Estimated by a model fitted to DFT

ML-predicted r2SCAN+rVV10 run on Fm-3m Ag(100) on Fm-3m NaCl(110) (remark: this method failed a lab check: work of separation) finished: ideal work of separation (W_sep) = 0.48 J m-2
ML-predicted r2SCAN+rVV10 run on cubic Ca(100)/cubic Pd3Sn(100) finished: ideal work of separation (W_sep) = 2.96 J m-2
ML-predicted r2SCAN+rVV10 run on rhombohedral PtTe(0001)/tetragonal TaTe4(100) finished: ideal work of separation (W_sep) = 0.38 J m-2
ML-predicted r2SCAN+rVV10 run on bcc Ta(110)/AuCu3-type TmIn3(111) finished: ideal work of separation (W_sep) = 3.1 J m-2